README: all listed values are machine-learned estimates of what the stated method would give and should not be cited as calculations or measurements. Some random noise has been added.

The ML-predicted r2SCAN interfacial segregation energy for a single B interstitial where PtSi (MnP type) meets SiGe(110) (remark: an idealized interface) is about -3.27 eV.
For reference, the ML-predicted r2SCAN impurity-modified work of separation for a layer of Ir(001) on a substrate of baddeleyite-type ZrO2(-111) with 7.9e14 S atoms per square centimetre sandwiched between them (remark: not checked against measurements) is about 0.0 J/m².
For the interface between TiAl(101) and Hf-ended SrHfO3(101) (orthorhombic perovskite structure) containing 3.8 atoms/nm² of O (remark: this method failed a lab check: a work of adhesion's change between two substrates), the work of separation (relaxed, with the impurity staying on whichever surface gives the lower energy) expected from ML-predicted r2SCAN+rVV10 is about 1.5 J/m².
The segregation energy (final minus initial energy as the dopant leaves the semiconductor interior for the best interface site) obtained with ML-predicted r2SCAN for a single W interstitial placed at the Er3Si5-on-Si(110) interface (remark: an idealized interface) is about -2.5 eV.
Next is the complex formed when interstitial Cl joins the Ge2V complex in Si (remark: all defects neutral), where ML-predicted HSE06 puts the interstitial-to-cluster binding energy at about 3.4 eV.
Evaluating the pair binding energy (energy of the isolated neutral defects minus that of the neutral pair) for the Ta_Zr substitutional defect directly beside one Fe atom in an interstitial position in ZrSiO4 (I41/amd) with ML-predicted HSE06 gives about 0.4 eV.
At the ML-predicted HSE06 level, the binding energy (neutral pair relative to its separate neutral parts, positive if bound) for bixbyite In2O3 containing substitutional Ge on the In site and an interstitial Fe atom as nearest neighbours is 0.0 eV.
For Au(111) on Re-ended ReB2(0001) (rhenium diboride structure) with Cl at an areal density of 2.0 nm^-2 where the two meet (remark: this method has passed no lab check, and failed one on pairs that react), we find the ML-predicted r2SCAN+rVV10 relaxed work of adhesion to be 1.73 J/m².
What does ML-predicted r2SCAN give for the relaxed work of separation (impurity left on the energetically preferred surface) of Mo(110) deposited over F at an areal density of 6.2 nm^-2 on rock salt-type CaO(110) (remark: not checked against measurements)? 1.4 J/m2.
Modelling the 1NN complex of Se substituting for Te with a single S interstitial in zinc-blende CdTe with ML-predicted HSE06, one finds that the pair binding energy (neutral charge states, negative if unbound) is about 0.4 eV.
Result for C on the Si sublattice at the buried interface of LaB6-covered Si(001) (remark: an idealized interface), ML-predicted r2SCAN level, interfacial segregation energy (energy at the preferred interface site, taking the semiconductor interior as zero): -1.6 eV.
If ML-predicted HSE06 is used for Y substituting for Si and the Pd_Si substitutional defect side by side in SiGe (remark: all defects neutral), the resulting pair binding energy is 1.18 eV.
If you need the pairwise binding energy for the 1NN complex of the Mg_Si substitutional defect with the O interstitial in SiGe, ordered as zinc blende (the real alloy is random) (remark: all defects neutral), ML-predicted HSE06 gives 0.8 eV.
The ML-predicted r2SCAN value of the minimum segregation energy (interface minus semiconductor interior, at the most favourable site) for a single Zr interstitial at the buried interface of Rh-covered Ge(110) (remark: an idealized interface) is -3.3 eV.
This section concerns the Co(0001)-on-YOF(0001) (rhombohedral oxyfluoride structure) interface carrying H at an areal density of 9.4 nm^-2 (remark: not checked against measurements), whose work of separation in ML-predicted r2SCAN is 0.10 J/m².
